ML-r2SCAN+rVV10 with HSE06 band edges predicts that an aluminum-for-magnesium substitution in MgCd2Te3 in Cc, no. 9 (remark: further charges may be stable) has a (+1/0) thermodynamic transition level above the valence band edge of 2.14 eV.